{"compound": "orthorhombic Sr2SnSe4", "space_group": "Ama2, No. 40", "method": "ML-HSE06", "high-frequency dielectric constant ε_∞": 5.46}
{"compound": "orthorhombic IrPtP4", "space_group": "Pbca, No. 61", "method": "ML-r2SCAN", "clamped-ion permittivity ε_∞ computed with the r2SCAN functional": 17.6}
{"compound": "monoclinic Sr2WF8", "space_group": "C2/m, No. 12", "method": "ML-HSE06", "high-frequency dielectric constant ε_∞": 2.23}
{"compound": "Na3B(PO4)2", "space_group": "C2/m", "method": "ML-HSE06, on the structure from r2SCAN", "optical dielectric constant ε_∞ calculated with HSE06": 2.36}
{"compound": "monoclinic Ga2C2O7", "space_group": "C2/m, No. 12", "method": "ML-r2SCAN", "high-frequency dielectric constant ε_∞": 3.30}
{"compound": "triclinic ordered Sc0.5Al0.5N", "space_group": "P1, No. 1", "method": "ML-r2SCAN", "clamped-ion permittivity ε_∞ computed with the r2SCAN functional": 5.52}
{"compound": "monoclinic La2Si2O7 (lanthanum disilicate)", "space_group": "C2/m, No. 12", "method": "ML-HSE06", "high-frequency dielectric constant ε_∞": 2.97}
{"compound": "cubic perovskite potassium manganese chloride", "method": "ML-r2SCAN+U+rVV10 and HSE06", "high-frequency dielectric constant ε_∞": 2.93}
{"compound": "orthorhombic RbH2PO2 (rubidium hypophosphite)", "space_group": "Pnma, No. 62", "method": "ML-r2SCAN", "clamped-ion permittivity ε_∞ computed with the r2SCAN functional": 2.24}
{"compound": "triclinic Ti3F10", "space_group": "P1, No. 1", "method": "ML-r2SCAN", "clamped-ion permittivity ε_∞ computed with the r2SCAN functional": 3.15}
{"compound": "triclinic Ag24OS7Br8", "space_group": "P-1, No. 2", "method": "ML-r2SCAN", "clamped-ion permittivity ε_∞ computed with the r2SCAN functional": 7.11}
{"compound": "triclinic NdZn2HgP3", "space_group": "P-1, No. 2", "method": "ML-HSE06", "high-frequency dielectric constant ε_∞": 12.3}
{"compound": "orthorhombic K14Li8V7Ni3O34", "space_group": "Pbca, No. 61", "method": "ML-r2SCANh", "high-frequency dielectric constant ε_∞": 3.06}
{"compound": "orthorhombic RaSi4O9", "space_group": "Pmmn, No. 59", "method": "ML-HSE06", "high-frequency dielectric constant ε_∞": 2.73}
{"compound": "trigonal Sr3Fe2IrO9", "space_group": "P-3m1, No. 164", "method": "ML-HSE06", "high-frequency dielectric constant ε_∞": 6.62}
{"compound": "cubic Ag4Li4CrMo3O16", "space_group": "P-43m, No. 215", "method": "ML-r2SCAN", "clamped-ion permittivity ε_∞ computed with the r2SCAN functional": 3.59}